Ti<sub>9</sub>Se<sub>2</sub>(010) [Pbam] on top of MgF<sub>2</sub>(110) [P4<sub>2</sub>/mnm] / ML-r²SCAN+rVV10 with HSE06 band edges (remark: this method failed a lab check) / φ<sub>Bn</sub>: 2.25 eV
P42/mnm V8N(100) on P4mm BaTiO3(100) / ML-r²SCAN+rVV10 with HSE06 band edges (remark: this method failed a lab check) / φ<sub>Bn</sub>: 0.19 eV
ZrTe(10-11) [P-6m2] on top of Ca<sub>4</sub>As<sub>2</sub>O(001) [I4/mmm] / ML-r²SCAN+rVV10 with HSE06 band edges (remark: this method failed a lab check) / φ<sub>Bn</sub>: 0.22 eV
ZrMo<sub>2</sub>(110) [Fd-3m] on top of Ba<sub>2</sub>ZnAs<sub>2</sub>(110) [Ibam], lattice match 2 / ML-r²SCAN+rVV10 with HSE06 band edges (remark: this method failed a lab check) / φ<sub>Bn</sub>: 0.22 eV
P63/mmc Mg(10-10) on Pnma La2TiO5(001) / ML-r²SCAN+rVV10 with HSE06 band edges (remark: this method failed a lab check) / φ<sub>Bn</sub>: 0.63 eV
Nb<sub>2</sub>AlC(10-10) [P6<sub>3</sub>/mmc] on top of AgInS<sub>2</sub>(101) [I-42d], lattice match 2 / ML-r²SCAN+rVV10 with HSE06 band edges (remark: this method failed a lab check) / φ<sub>Bn</sub>: 0.11 eV
Pd(110) [Fm-3m] on top of RbGeI<sub>3</sub>(100) [Pm-3m] / ML-r²SCAN+rVV10 with HSE06 band edges (remark: this method failed a lab check) / φ<sub>Bn</sub>: 0.87 eV
CrO<sub>2</sub>(100) [P4<sub>2</sub>/mnm] on top of SrCO<sub>3</sub>(001) [Pnma] / ML-r²SCAN+rVV10 with HSE06 band edges (remark: this method failed a lab check) / φ<sub>Bn</sub>: 5.24 eV